{"compound": "RaGdAgS₃", "space_group": "C2/m, #12", "method": "ML-r2SCAN+rVV10", "effective hole mass [m0]": 0.79}
{"compound": "Li₃VTe₄", "space_group": "P-43m, #215", "method": "ML-r2SCAN+rVV10", "effective hole mass [m0]": 1.15}
{"compound": "LiHCl₄", "space_group": "P2₁/c, #14", "method": "ML-r2SCAN+rVV10", "effective hole mass [m0]": 3.13}
{"compound": "Pb₃As₁₀O₁₈", "space_group": "P-3, #147", "method": "ML-r2SCAN+U", "effective hole mass [m0]": 2.88}
{"compound": "AgFrSnF₆", "space_group": "P4₂nm, #102", "method": "ML-r²SCAN", "effective hole mass [m0]": 10.3}
{"compound": "LiTl₂CuS₂", "space_group": "Ibam, #72", "method": "ML-r2SCAN+rVV10", "effective hole mass [m0]": 0.66}
{"compound": "Ba₃Te₂O₉", "space_group": "P6₃/mmc, #194", "method": "ML-r2SCAN+rVV10", "effective hole mass [m0]": 2.57}
{"compound": "Pb₂SnF₆", "space_group": "P-1, #2", "method": "ML-r2SCAN+rVV10", "effective hole mass [m0]": 2.55}
{"compound": "LiBC₂O₄F₂", "space_group": "Cmcm, #63", "method": "ML-r²SCAN", "effective hole mass [m0]": 6.3}
{"compound": "SrYSi₄N₇", "space_group": "P6₃mc, #186", "method": "ML-r²SCAN", "effective hole mass [m0]": 1.88}
{"compound": "HfGeS₃", "space_group": "P2₁/m, #11", "method": "ML-r2SCAN+rVV10", "effective hole mass [m0]": 0.73}
{"compound": "RbTlGeSe₃", "space_group": "C2/m, #12", "method": "ML-r2SCAN+rVV10", "effective hole mass [m0]": 1.18}
{"compound": "FrLi₂Cl₃", "space_group": "Pbcn, #60", "method": "ML-r2SCAN+rVV10", "effective hole mass [m0]": 3.3}
{"compound": "C₁₁H₉CuIN₃O", "space_group": "P-1, #2", "method": "ML-r2SCAN+rVV10", "effective hole mass [m0]": 8.6}
{"compound": "Mg₃SnGe₄I₁₆", "space_group": "Pc, #7", "method": "ML-r2SCAN+rVV10", "effective hole mass [m0]": 1.07}
{"compound": "LaYMo₂N₆", "space_group": "Pbca, #61", "method": "ML-r²SCAN", "effective hole mass [m0]": 1.85}